Estimates for ideal, clean interfaces

Pnma YCuS₂(101) with a Fm3̄m Cu(111) overlayer | ML-predicted r²SCAN+rVV10 (remark: this method failed a lab check: work of separation) | work of separation 1.32 J/m²
Pbcn Rh₂O₃(100) with an I4₁/a CaWO₄(001) overlayer | ML-predicted r²SCAN+rVV10 | work of separation 1.96 J/m²
P6₃mc BeO(101̄0) with a P312 SrGeTeO₆(112̄0) overlayer | ML-predicted r²SCAN+rVV10 | work of separation 1.11 J/m²
Pnma AlO₂H(100) with an Ima2 Ba₂In₂O₅(100) overlayer | ML-predicted r²SCAN+rVV10 | work of separation 1.34 J/m²
P312 SrGeTeO₆(112̄2) with a Cmce Ga(100) overlayer | ML-predicted r²SCAN+rVV10 (remark: this method failed a lab check: work of separation) | work of separation 1.46 J/m²
P3̄m1 MgI₂(0001) with a Pnma TlAgTe(001) overlayer | ML-predicted r²SCAN+rVV10 | work of separation 0.18 J/m²
I4/m Ti₅Se₄(110) with a Pbcn Mo₂C(010) overlayer | ML-predicted r²SCAN+rVV10 | work of separation 2.57 J/m²
R3̄c GaF₃(101̄4) with a R3̄m Bi(011̄2) overlayer | ML-predicted r²SCAN+rVV10 (remark: this method failed a lab check: work of separation) | work of separation 0.4 J/m²
F4̄3m GaN(111)A with a R3̄m Ge₄As₂Te₇(0001) overlayer | ML-predicted r²SCAN+rVV10 | work of separation 1.17 J/m²
P4/mmm MnGa(001) on Fm-3m ThN(111) | ML-predicted r²SCAN+rVV10 | work of separation 3.17 J/m²
I4/mcm Pt₃Ge(101) with a Fm3̄m Rh(110) overlayer | ML-predicted r²SCAN+rVV10 | work of separation 3.88 J/m²
I4mm BaSrTi₂O₆(110) [perovskite (100)] with a Pnma BeAl₂O₄(100) overlayer | ML-predicted r²SCAN+rVV10 | work of separation 1.99 J/m²